A fitted model's guesses.

| Crystal | Space group | System | Method | Specific-heat-weighted anharmonic phonon linewidth in percent of frequency |
|---|---|---|---|---|
| ScWO₄Cl | P4/nmm | absolute temperature 300 K | ML-r2SCAN meta-GGA | 4.99 |
| tetragonal Pb₃O₄ | - | absolute temperature 300 K | ML-r2SCAN meta-GGA | 4.16 |
| NaAgXeO₂ | P2₁/c | absolute temperature 300 K | ML-r2SCAN meta-GGA | 5.16 |
| strontium calcium selenide (Sr₂CaSe₃) | P3̄m1 | absolute temperature 300 K | ML-r2SCAN+rVV10 | 0.73 |
| copper zinc bismuth sulfide (CuZn₂BiS₄) | I4̄2m | absolute temperature 300 K | ML-r2SCAN meta-GGA | 2.70 |
| C₃H₇O₅P | P2₁/c | absolute temperature 300 K | ML-r2SCAN meta-GGA | 6.26 |
| BaRaZn₂TeSeO₂ | P2₁ | absolute temperature 300 K | ML-r2SCAN meta-GGA | 2.71 |
| barium aluminum tantalum oxide (Ba₄AlTaO₈) | P2₁/c | absolute temperature 300 K | ML-r2SCAN meta-GGA | 3.28 |